1. a-In0.65Sn0.16Ga0.12W0.07Ox: ML-r2SCAN+rVV10 (remark: a learned potential made the glass) dens. 6.73 g cm⁻³